Task: estimate the ML-r2SCAN+rVV10 result for a rhombohedral MgTiO$_{3}$ (01-12)/cubic ZnS (110) junction (remark: this method failed a lab check).
Answer: work of separation 0.68 J/m²

Q: What does ML-r2SCAN with HSE06 band edges give for Li on Zn's site in Zn3BaSe4 (I-42m) (remark: further charges may be stable)?
A: The transition level above valence band (0/-1) is 0.17 eV.

Task: estimate the ML-r2SCAN result for Sn(SO$_{3}$)$_{2}$ (P2$_{1}$/c) (remark: without LO-TO splitting).
Answer: highest zone-center phonon frequency 1079 cm⁻¹

Q: What does ML-r2SCAN with HSE06 band edges give for TaRu on β-Ga2O3(001) (remark: this method failed a lab check)?
A: The electron barrier is 0.12 eV.